In place of calculations or measurements, all entries below give a machine-learned model's estimate of what the named method would yield. Some random noise has been added.

Note that the ML-predicted r2SCAN relaxed film-substrate work of separation for the Ir(111)-on-ruthenium diboride-type OsB2(210) interface carrying 1.3e15 O atoms per square centimetre (remark: not checked against measurements) is about 0.4 J/m².
Checked the ML-predicted r2SCAN relaxed separation work (lower of the values for leaving the impurity on the film or on the substrate) for spinel-type MgAl2O4(001) covered first with C at a dose of 1.2e15 cm^-2 and then with Ta(110) (remark: not checked against measurements) and got about 0.54 J/m2.
The ML-predicted r2SCAN+rVV10 number for the separation energy per unit area (after relaxation, impurity kept on the side that minimizes the energy) of NiAl(110) on aluminium diboride-type YB2(10-11) with 8.4e14 atoms/cm² of N between them (remark: this method has passed no lab check, and failed one on pairs that react) is 1.76 J/m2.
The table lists the ML-predicted r2SCAN interfacial work of separation (both surfaces relaxed, impurity retained by the one that binds it more strongly) for Ni(111) on Ti-ended Ti3AlC2(0001) (312 MAX structure) with 7.7 Cl atoms per square nanometre trapped beneath the film (remark: not checked against measurements) as about 0.8 J/m².
The table lists the ML-predicted r2SCAN+rVV10 relaxed separation energy per unit area for the Au(111)/CuAl2-type Ta2Si(112) junction incorporating 3.4 atoms of Cl per square nanometre (remark: this method has passed no lab check, and failed one on pairs that react) as 0.9 J/m2.
Evaluating the relaxed separation energy per unit area for the V(110)/rock salt-type NaF(001) boundary decorated with 11.2 N atoms per square nanometre (remark: not checked against measurements) with ML-predicted r2SCAN gives 0.6 J/m².
For Cr(110) bonded to GeO2(110) (rutile structure) with Mg at an areal density of 4.2 nm^-2 in between (remark: not checked against measurements), the work of separation expected from ML-predicted r2SCAN is 1.4 J/m2.
What does ML-predicted r2SCAN+rVV10 give for the film-substrate work of separation (including relaxation, with the impurity remaining on the surface where it is more stable) of Ta-ended ε-Fe2N-type Ta2N(0001) covered first with an amount of H equivalent to 0.62 ML and then with Au(111) (remark: this method has passed no lab check, and failed one on pairs that react)? 2.5 J/m2.
This section concerns a layer of Al(001) on a substrate of MoSi2(001) (molybdenum disilicide structure) with 3.3 atoms of Mg per square nanometre sandwiched between them (remark: not checked against measurements), whose relaxed film-substrate work of separation in ML-predicted r2SCAN is 1.6 J/m2.
Estimated work of separation (relaxed, with the impurity staying on whichever surface gives the lower energy) for a layer of Sn(100) on a substrate of B-ended ScB2(11-21) (aluminium diboride structure) with an amount of S equivalent to 0.33 ML sandwiched between them (remark: this method has passed no lab check, and failed one on pairs that react) (ML-predicted r2SCAN+rVV10): 1.6 J/m².
